Surrogate-model predictions (not calculations)

When a neutral O vacancy in Ba3YIn2Pd2O7 (space group P-421m) (O-rich) is calculated with ML-DFT (r2SCAN), the defect formation enthalpy ΔH_f is 3.50 eV.
We ran ML-DFT (r2SCAN) on a neutral O vacancy in Fe3Al5O12 (space group Ia-3d) (O-rich) and found that its defect formation enthalpy ΔH_f is 4.93 eV.